Properties predicted by machine learning for materials that may not exist (not simulated directly)

Calculations on K₀.₅Ag₀.₅TaO₃/silver tantalate grown on YScO₃(001) with an ML model of a dielectric-dependent hybrid+SOC (remark: this method failed a lab check) yield a hole barrier from the first layer into the second of -0.4 eV.
With an ML model of a dielectric-dependent hybrid+SOC, we obtain for lanthanum aluminate/AgTa₀.₅Sb₀.₅O₃ grown on NdGaO₃(001) (remark: this method failed a lab check) a hole barrier from the first layer into the second of -0.4 eV.
Calculations on β-AlIn₀.₂₅Ga₀.₇₅O₃/β-(In₀.₁₂₅Ga₀.₈₇₅)₂O₃ grown on β-Al₁.₂₅Ga₀.₇₅O₃(010) with an ML model of a dielectric-dependent hybrid+SOC (remark: this method failed a lab check) yield a hole barrier from the first layer into the second of -0.1 eV.
Calculations on PbGeO3/PbTiO3 on K0.5Ag0.5TaO3(001) with an ML model of a dielectric-dependent hybrid+SOC (remark: this method failed a lab check) yield a hole barrier from the first layer into the second of -0.3 eV.
With an ML model of a dielectric-dependent hybrid+SOC, we obtain for La₀.₅Y₀.₅ScO₃/Ba₀.₅Sr₀.₅Zr₀.₂₅Ti₀.₇₅O₃ grown on BaZrO₃(001) (remark: this method failed a lab check) a hole barrier from the first layer into the second of -0.3 eV.
With an ML model of a dielectric-dependent hybrid+SOC, we obtain for LaSc₀.₂₅In₀.₇₅O₃/Ba₀.₅Sr₀.₅ZrO₃ grown on NdScO₃(001) (remark: this method failed a lab check) a hole barrier from the first layer into the second of 0.7 eV.
With an ML model of a dielectric-dependent hybrid+SOC, we obtain for potassium tantalate/lead metastannate grown on Ba₀.₅Sr₀.₅TiO₃(001) (remark: this method failed a lab check) a hole barrier from the first layer into the second of -0.7 eV.
With an ML model of a dielectric-dependent hybrid+SOC, we obtain for β-Al₁.₅In₀.₂₅Ga₀.₂₅O₃/β-Al₀.₅In₀.₂₅Ga₁.₂₅O₃ grown on β-Ga₂O₃(010) (remark: this method failed a lab check) a hole barrier from the first layer into the second of -0.3 eV.
Calculations on β-(Al₀.₆₂₅Ga₀.₃₇₅)₂O₃/β-Ga₂O₃ grown on β-Al₁.₂₅Ga₀.₇₅O₃(2̄01) with an ML model of a dielectric-dependent hybrid+SOC (remark: this method failed a lab check) yield a hole barrier from the first layer into the second of -0.3 eV.
With an ML model of a dielectric-dependent hybrid+SOC, we obtain for β-(Al₀.₆₂₅Ga₀.₃₇₅)₂O₃/β-Al₀.₇₅In₀.₅Ga₀.₇₅O₃ grown on β-Ga₂O₃(010) (remark: this method failed a lab check) a hole barrier from the first layer into the second of -0.1 eV.
With an ML model of a dielectric-dependent hybrid+SOC, we obtain for SrZr₀.₅Hf₀.₅O₃/strontium zirconate grown on CaTiO₃(001) (remark: this method failed a lab check) a hole barrier from the first layer into the second of 0.0 eV.
Calculations on β-(Al₀.₇₅Ga₀.₂₅)₂O₃/β-AlGaO₃ grown on β-Ga₂O₃(010) with an ML model of a dielectric-dependent hybrid+SOC (remark: this method failed a lab check) yield a hole barrier from the first layer into the second of -0.1 eV.
With an ML model of a dielectric-dependent hybrid+SOC, we obtain for sodium tantalate/potassium niobate grown on SrTiO₃(001) (remark: this method failed a lab check) a hole barrier from the first layer into the second of -0.3 eV.
Calculations on lanthanum indate/strontium zirconate grown on Ba₀.₅Ca₀.₅TiO₃(001) with an ML model of a dielectric-dependent hybrid+SOC (remark: this method failed a lab check) yield a hole barrier from the first layer into the second of 0.8 eV.
Calculations on β-(In₀.₂₅Ga₀.₇₅)₂O₃/β-(Al₀.₃₇₅Ga₀.₆₂₅)₂O₃ grown on β-Al₀.₂₅In₀.₂₅Ga₁.₅O₃(010) with an ML model of a dielectric-dependent hybrid+SOC (remark: this method failed a lab check) yield a hole barrier from the first layer into the second of 0.0 eV.
With an ML model of a dielectric-dependent hybrid+SOC, we obtain for SrZr₀.₂₅Ti₀.₇₅O₃/strontium hafnate grown on GdScO₃(001) (remark: this method failed a lab check) a hole barrier from the first layer into the second of 0.5 eV.